All results below come from a machine-learned surrogate that estimates what the named method would give; none is a calculation or measurement. Some random noise has been added.

Our surrogate DFT (r2SCAN) estimate of the relaxed interfacial work of separation for YOF (0001) (rhombohedral oxyfluoride type) coated with RuAl (110), with 1.3e15 Cr atoms per square centimetre at the boundary (remark: not checked against measurements) is 0.7 J m-2.
The value we adopt for the surrogate r2SCAN+rVV10 relaxed separation energy per unit area of the Sn (100)/TiSi$_2$ (010) (C54 structure) interface after the addition of 8.2 atoms of F per square nanometre (remark: this method has passed no lab check, and failed one on pairs that react) is 0.30 J m-2.
Question: For Bi (0001) deposited over 12.7 S atoms per square nanometre on N-terminated TaN (10-12) (tungsten carbide structure) (remark: this method has passed no lab check, and failed one on pairs that react), what is the work of separation in surrogate r2SCAN+rVV10? Answer: 0.4 J m-2.
In surrogate r2SCAN+rVV10, the relaxed work of separation associated with Nb (110)/La$_2$O$_3$ (0001) (A-type sesquioxide type) with 6.4e14 N atoms per square centimetre between film and substrate (remark: this method failed a lab check: a work of adhesion's change between two substrates) is 1.6 J m-2.
For an overlayer of Sr (001) on SnO (001) (litharge type) with S at a dose of 2.6e14 cm^-2 at the buried interface (remark: this method failed a lab check: a work of adhesion's change between two substrates), we find the surrogate r2SCAN+rVV10 relaxed work of separation (impurity left on the energetically preferred surface) to be 0.39 J m-2.
